* ThLiNSe in R3̄m: ML-r²SCAN stiffness matrix element C44 40 GPa
* Pd3NbRu2 in P4/mmm: ML-r²SCAN imaginary part of the interband dielectric function at 3 eV 21
* Ir₈Ge₂Au in Immm: ML-r²SCAN L* (CIELAB colour) 85
* Er₂Cs₃Br₉ in R3̄c, at 300 K: ML-r2SCAN+rVV10 ρc_v 1.1 MJ/(m³ K)
* TmSbO₃ in P2₁/m: ML-r2SCAN+U (remark: 4f levels left out) predicted lowest direct bandgap 2.1 eV
* Ta₂TlO₂Br₇ in Pmmn: ML-r2SCAN+U+rVV10 and HSE06 position of the strongest infrared absorption band 670 cm-1
* PbAg₂CdSeS₃ in P1̄: ML-r²SCAN maximum phonon frequency 320 cm-1
* Nb₆MnNa₂Cl₁₈ in R3̄: ML-r2SCAN+U spacing of the two lowest conduction bands in the spin channel of the CBM 0.0 eV